Surrogate-model predictions

Crystal, Space group, Case, Theory, Remark, Result
sapphire (Al2O3), -, defect pair of a Hf atom occupying an Al lattice site and a P atom occupying an O lattice site, ML-HSE06, -, association energy (energy cost of separating the pair) for (Hf_Al-P_O)^+1 from Hf_Al^+1 + P_O^0 0.31 eV
zinc blende InP, #216, defect pair of a Ga atom occupying a P lattice site and a N atom occupying a P lattice site, ML-estimated HSE06, shallow levels aren't counted, double donor level (+2/+1) below E_c 1.26 eV
w-AlN, -, defect pair of a Fe atom occupying an Al lattice site and a Ta atom occupying an Al lattice site, surrogate HSE06, shallow levels aren't counted, acceptor level (0/-1) above E_v 4.83 eV
3C-SiC, -, defect pair of a S atom occupying a C lattice site and Cu at an interstitial site, ML-HSE06, shallow levels aren't counted, transition level (+3/+1) above E_v 1.13 eV
cubic Y2O3, Ia-3, B on Y's site next to Zn on Y's site, ML-predicted HSE06, -, association energy (energy cost of separating the pair) for (B_Y-Zn_Y)^+1 from B_Y^+1 + Zn_Y^0 1.07 eV
beta-Ga2O3, C2/m, C on O's site next to Fe on Ga's site, ML-HSE06, -, association energy (energy cost of separating the pair) for Fermi level at the host's own trapped hole's level -0.12 eV
o-HfO2, #29, defect pair of a C atom occupying a Hf lattice site and a Ta atom occupying a Hf lattice site, ML-estimated HSE06, -, association energy (energy cost of separating the pair) for (C_Hf-Ta_Hf)^-1 from C_Hf^-2 + Ta_Hf^+1 0.92 eV
rutile GeO2, -, "Sb_i migration, q=+3", ML-estimated r2SCAN, -, migration barrier 1.71 eV
alpha-quartz SiO2, P3221, Ga on O's site next to Nb on Si's site, ML-HSE06, shallow levels aren't counted, double donor level (+2/+1) below E_c 5.27 eV
wurtzite GaN, #186, defect pair of a Cl atom occupying a N lattice site and C at an interstitial site, ML-predicted HSE06, -, association energy (energy cost of separating the pair) for (Cl_N-C_i)^+2 from Cl_N^+2 + C_i^0 -0.06 eV
bixbyite In2O3, #206, defect pair of a F atom occupying an O lattice site and a S atom occupying an O lattice site, ML-predicted HSE06, shallow levels aren't counted, transition level (+3/+1) above E_v 1.23 eV
cubic CdTe, -, defect pair of an In atom occupying a Cd lattice site and a Si atom occupying a Cd lattice site, ML-predicted HSE06, shallow levels aren't counted, transition level (+3/+1) above E_v 1 eV
wurtzite BeO, -, "vacancy-mediated Y diffusion on the Be sublattice, q=-1", estimated r2SCAN, -, migration barrier 2.51 eV
zinc blende GaSb, -, defect pair of an I atom occupying a Sb lattice site and a Si atom occupying a Sb lattice site, estimated HSE06, -, association energy (energy cost of separating the pair) for (I_Sb-Si_Sb)^+1 from I_Sb^+2 + Si_Sb^-1 0.43 eV
HfSiO4, I41/amd, As on Hf's site next to Cu on Si's site, surrogate HSE06, -, "association energy (energy cost of separating the pair) for n-type limit, E_F = E_c -1.81 eV"
Cu2O, Pn-3m, "Zr migration by the interstitial mechanism, cuprite, charge +2", ML-estimated r2SCAN, -, migration barrier 0.82 eV